Machine-learning estimates for materials that may not exist.

ML-r²SCAN run on a-Mo0.66B0.17Ti0.17 (remark: a learned potential made the glass) finished: density = 8.43 g/cm^3
ML-DD-RSH-CAM run on K2TeO3 (P-3), O vacancy (remark: further charges may be stable) finished: acceptor level (-1/0) above E_v = 6.01 eV
ML-r2SCAN+rVV10 run on non-crystalline HfTiOx (Hf:Ti = 69:31) (remark: a learned potential made the glass) finished: tensile modulus = 143 GPa
ML-r²SCAN run on monoclinic Ca2LaAgHf4O12 (Pm, monoclinic) finished: B_0 = 171 GPa
ML-r²SCAN run on a-Zr0.77Ni0.18Cu0.05 (remark: a learned potential made the glass) finished: density = 6.90 g/cm^3
ML-r2SCAN+rVV10 run on orthorhombic BaPd2Sn (Pmmn, orthorhombic) finished: estimated band gap = 0.00 eV
ML-r2SCAN+rVV10 run on non-crystalline Zr0.5Hf0.29Y0.21O1.9 (remark: a learned potential made the glass) finished: tensile modulus = 137 GPa
ML-r²SCAN run on rhombohedral Y4Pd3Ga (R-3m, rhombohedral) finished: B_0 = 90 GPa
ML-r²SCAN run on crystalline NbYN2/a-HfSiO4 gate stack (remark: a learned potential made the glass; this method failed a lab check) finished: Φ_m,eff = 3.73 eV
ML-r2SCAN+rVV10 with HSE06 band edges run on face-centered cubic gold(111)/orthorhombic calcium metaborate (101) Schottky contact (remark: this method failed a lab check) finished: Schottky barrier height for electrons = 3.68 eV
ML-r2SCAN with HSE06's shift run on non-crystalline Hf0.69W0.19La0.06Ta0.06O2.19 (remark: a learned potential made the glass; this method failed a lab check) finished: estimated Tauc band gap = 4.24 eV
ML-r2SCAN+U run on LaGa8Fe14Ir7O45 (Cmm2) finished: E_form = -1.67 eV atom⁻¹
ML-r²SCAN run on orthorhombic Ti2VO4(AsO4) (Pmc21, orthorhombic), Vac_O[0], in the oxygen-rich limit finished: E_form = 2.37 eV
ML-r2SCAN+rVV10 run on tetragonal BaCu2O2(100) covered by orthorhombic Pd3S(110) (remark: this method failed a lab check) finished: ideal work of separation = 1.59 J/m^2
ML-r2SCAN+rVV10 run on amorphous In55Sr45 oxide (remark: a learned potential made the glass) finished: tensile modulus = 72 GPa
ML-r2SCAN+rVV10 with HSE06 band edges run on F-43m CdSe(110) on P42/mnm SnO2(100), fit 2 finished: E_v(CdSe) - E_v(SnO2) = 2.25 eV
ML-r²SCAN run on Cr6Zr5N (P-62m) finished: G-modulus = 61 GPa
ML-r²SCAN run on monoclinic Co3Ni4Rh4F3 (C2/m, monoclinic) finished: plasma frequency = 2.99 eV
ML-r²SCAN run on orthorhombic SrZn2P (Pnma, orthorhombic) finished: estimated band gap = 0.00 eV
ML-r²SCAN run on hexagonal Sr3GaO2 (P-6m2, hexagonal), V_Ga[0], in the gallium-rich limit finished: E_form = 0.98 eV
ML-r²SCAN run on non-crystalline Ga0.78Ti0.17Mg0.05Ox (remark: a learned potential made the glass) finished: formation energy E_f = -2.43 eV atom⁻¹
ML-r2SCAN+U and HSE06 run on rhombohedral K2SiSn3F16 (R-3, rhombohedral) finished: static dielectric constant ε_0 = 7.8
ML-r²SCAN run on orthorhombic ZnBeS2 (Pna21, orthorhombic) finished: G-modulus = 49 GPa
ML-HSE06 run on tetragonal Ag5AlS4 (I-4, tetragonal), N_S (remark: further charges may be stable) finished: acceptor level (-1/0) above E_v = 0.39 eV
an ML model of the study of a defect (r2SCAN+rVV10, against HSE06's band edges) run on LiMg2AgAs2 (I-42d), interstitial H (remark: further charges may be stable) finished: E_form (mid-gap Fermi level, growth conditions favoring the defect) = 1.84 eV
ML-HSE06 run on C6H6AgClO4 (P-1) finished: estimated band gap = 4.29 eV
ML-r2SCAN+rVV10 run on bilayer V2Se (remark: this method failed a lab check) finished: W_sep = 0.489 J/m^2
ML-HSE06 with spin–orbit coupling run on In0.375Ga0.625As0.8125P0.1875/InGaP (In fraction 0.9375) grown on GaSb(001) (remark: this method failed a lab check) finished: E_v(In0.375Ga0.625As0.8125P0.1875) - E_v(In0.9375Ga0.0625P) = 0.39 eV
ML-r2SCAN+rVV10 run on hexagonal Pt2Si3(10-10) covered by rhombohedral cesium oxide (10-14) (remark: this method failed a lab check) finished: ideal work of separation = 1.33 J/m^2
ML-r2SCAN+rVV10 run on tetragonal SrCl2O4 (P4/mnc, tetragonal) finished: B_0 = 44.6 GPa
ML-PBEsol with spin–orbit coupling run on tetragonal Y2Zr7P10 (P4/m, tetragonal) finished: room-temperature resistivity = 29.7 μΩ-cm
an ML model of a dielectric-dependent hybrid with spin–orbit coupling run on lanthanum gallate/LaAl0.75Y0.25O3 grown on CaTiO3(001) (remark: this method failed a lab check) finished: E_v(LaGaO3) - E_v(LaAl0.75Y0.25O3) = -0.12 eV